| compound | space group | case | method | energy cost of swapping two nearby atoms [eV] |
|---|---|---|---|---|
| TiMoN2 | Pnma | Mo and N on each other's sites, charge: 0 | ML-r2SCAN | 8.89 |
| monoclinic Na15Al6Ge6As4Au4 | P2_1/c, no. 14 | paired Al-on-Ge and Ge-on-Al antisites, charge: 0 | ML-r2SCAN | 0.70 |
| orthorhombic BePb26S27 | Imm2, no. 44 | paired Pb-on-S and S-on-Pb antisites, charge: 0 | ML-r2SCAN+rVV10 | 3.13 |
| monoclinic SiS2O8 | C2/m, no. 12 | paired S-on-Si and Si-on-S antisites, charge: 0 | ML-r2SCAN+rVV10 | 2.49 |
| MoAs2 | R3m | Mo and As on each other's sites, charge: 0 | ML-r2SCAN+rVV10 | 4.99 |
| trigonal Al40Ba21 | P31m, no. 157 | paired Al-on-Ba and Ba-on-Al antisites, charge: 0 | ML-r2SCAN | 1.62 |
| trigonal Zn2Ni2La | P-3m1, no. 164 | paired Ni-on-Zn and Zn-on-Ni antisites, charge: 0 | ML-r2SCAN | 0.49 |
| cubic PbPtLi | F-43m, no. 216 | paired Li-on-Pb and Pb-on-Li antisites, charge: 0 | ML-r2SCAN | 0.66 |
| tetragonal Ag6GeO8Te | I4_1/amd, no. 141 | paired Ag-on-Ge and Ge-on-Ag antisites, charge: 0 | ML-r2SCAN | 4.39 |
| tetragonal Ti8CaBa7O24 | I4mm, no. 107 | paired Ba-on-Ca and Ca-on-Ba antisites, charge: 0 | ML-r2SCAN | -0.06 |
| rhombohedral nickel fluorosilicate (NiSiF6) | R-3, no. 148 | paired Si-on-Ni and Ni-on-Si antisites, charge: 0 | ML-r2SCAN+U | 4.48 |
| rhombohedral ScCeP6 | R-3m, no. 166 | paired Sc-on-P and P-on-Sc antisites, charge: 0 | ML-r2SCAN | 2.66 |
| Mn2AlB2 | Cmmm | Al and Mn on each other's sites, charge: 0 | ML-r2SCAN | 1.77 |
| monoclinic Be2Si2As3P | C2, no. 5 | paired Be-on-Si and Si-on-Be antisites, charge: 0 | ML-r2SCAN | 0.91 |
| Zr4Fe6AlSi | P-3m1 | Si and Fe on each other's sites, charge: 0 | ML-r2SCAN | 0.76 |
| orthorhombic GaMnB | Cmmm, no. 65 | paired B-on-Mn and Mn-on-B antisites, charge: 0 | ML-r2SCAN | 3.30 |
| cubic InMn2O4 | Fd-3m, no. 227 | paired In-on-Mn and Mn-on-In antisites, charge: 0 | ML-r2SCAN+U | 0.23 |
| monoclinic CaCuF5 | C2/c, no. 15 | paired Cu-on-Ca and Ca-on-Cu antisites, charge: 0 | ML-r2SCAN | 2.28 |
| orthorhombic Pt2Co3Fe | Cmmm, no. 65 | paired Co-on-Pt and Pt-on-Co antisites, charge: 0 | ML-r2SCAN | 0.16 |
| orthorhombic In2CuBa | Cmcm, no. 63 | paired Cu-on-In and In-on-Cu antisites, charge: 0 | ML-r2SCAN | 0.66 |
| Rh4TcO8 | R-3m | Tc and Rh on each other's sites, charge: 0 | ML-r2SCAN | 0.62 |
| monoclinic AgIn3Zn2Al2Sr2 | Cm, no. 8 | paired Ag-on-Sr and Sr-on-Ag antisites, charge: 0 | ML-r2SCAN | 1.73 |
| Ra3In2O6 | I4/mmm | Ra and In on each other's sites, charge: 0 | ML-r2SCAN | 2.57 |
| tetragonal LaAsSr3 | I4mm, no. 107 | paired As-on-Sr and Sr-on-As antisites, charge: 0 | ML-r2SCAN | 2.89 |
| Ge3SiTe5 | P3m1 | Ge and Si on each other's sites, charge: 0 | ML-r2SCAN+rVV10 | -0.14 |
| hexagonal Pb14V2TaC7 | P6/m, no. 175 | paired V-on-C and C-on-V antisites, charge: 0 | ML-r2SCAN | 2.84 |
| rhombohedral GaPd6Ba2B | R-3m, no. 166 | paired Pd-on-Ga and Ga-on-Pd antisites, charge: 0 | ML-r2SCAN | 1.30 |
| cubic EuC10 | Im-3, no. 204 | paired C-on-Eu and Eu-on-C antisites, charge: 0 | ML-r2SCAN | 8.93 |
| rhombohedral magnesium orthotellurate (Mg3TeO6) | R-3, no. 148 | paired Te-on-Mg and Mg-on-Te antisites, charge: 0 | ML-r2SCAN | 4.00 |
| monoclinic barium metaniobate (BaNb2O6) | P2_1/c, no. 14 | paired Nb-on-Ba and Ba-on-Nb antisites, charge: 0 | ML-r2SCAN | 5.12 |
| cubic VTa12O20 | I23, no. 197 | paired Ta-on-V and V-on-Ta antisites, charge: 0 | ML-r2SCAN+U | 0.89 |
| orthorhombic Ga4LaRa2Si4 | Immm, no. 71 | paired Si-on-Ga and Ga-on-Si antisites, charge: 0 | ML-r2SCAN | -0.04 |